- Sc4RuRhPb2 (P4/mmm): ML-r2SCAN elastic stiffness C66 34.8 GPa
- Ti8CoMg3 (P4/mmm, #123): ML-r2SCAN elastic stiffness C66 29.7 GPa
- SrNi2Te3O8Cl2 (P21/c, #14): ML-r2SCAN elastic stiffness C66 26.4 GPa
- CaBe3O4 (Immm): ML-r2SCAN elastic stiffness C66 128.2 GPa
- GaAl8 (I4/mmm, #139): ML-r2SCAN elastic stiffness C66 36.6 GPa
- Y2AuO (Cmcm, #63): ML-r2SCAN+rVV10 elastic stiffness C66 28.8 GPa
- Li3MnZn7Cd24O33 (C2/m, #12): ML-r2SCAN elastic stiffness C66 50.9 GPa
- Gd2SiO2S3 (Pnma): ML-r2SCAN elastic stiffness C66 46.2 GPa